Q: What does ML-r2SCAN+rVV10 give for the TiSi2(111) [Fddd]/cubic InP(110) interface (remark: this method failed a lab check)?
A: The work of separation is 1.10 J/m².